ML estimates for materials that may not exist (not calculations)

ordered Zr0.5Ti0.5N(10-12) surface (space group P63/mmc) was studied in ML-DFT (r2SCAN), where its electron work function equals 3.59 eV.

Mg(OH5N3)6(SiH4)2 (space group R-3) was studied in ML-r²SCAN+rVV10, where its B_0 equals 22.3 GPa.

the interface of In0.5625Al0.25Ga0.1875As with AlxGa1−xSb (x = 0.0625) (substrate: In0.6875Ga0.3125As(001)) was studied in ML-HSE06+SOC (remark: this method failed a lab check), where its VBO (In0.5625Al0.25Ga0.1875As relative to Al0.0625Ga0.9375Sb) equals -0.86 eV.

YMnCrO5 (space group P21/c) was studied in ML-hybrid DFT (HSE06), where its predicted band-gap energy equals 1.63 eV.